{"formula": "melt-quenched amorphous B₂₄Co₆₁Ta₁₅", "xc": "ML-r²SCAN", "remark": "a learned potential made the glass", "formation energy per atom (E_form) [eV atom⁻¹]": -0.07}
{"formula": "melt-quenched amorphous Ta₇₄Ti₂₆", "xc": "ML-r²SCAN", "remark": "a learned potential made the glass", "formation energy per atom (E_form) [eV atom⁻¹]": 0.17}
{"formula": "glassy Al₀.₅₅Ta₀.₃₉Si₀.₀₆OxNy (N/(N+O) = 0.39)", "xc": "ML-r2SCAN+rVV10", "remark": "a learned potential made the glass", "formation energy per atom (E_form) [eV atom⁻¹]": -2.36}
{"formula": "amorphous Al41Ti25Hf20Si14 oxide", "xc": "ML-r2SCAN+rVV10", "remark": "a learned potential made the glass", "formation energy per atom (E_form) [eV atom⁻¹]": -3.30}